At the ML-HSE06 with spin–orbit coupling level, Zn0.0625Cd0.9375Se/In0.75Al0.1875Ga0.0625As on Zn0.375Cd0.625Se(001) (remark: this method failed a lab check) shows a conduction band lineup (second layer measured from the first layer) of 0.09 eV.
According to ML-GGA-PBEsol, the (0001) surface of La4Zr3ScIn4 intermetallic (P63/mmc) has a surface energy σ of 1.14 J/m².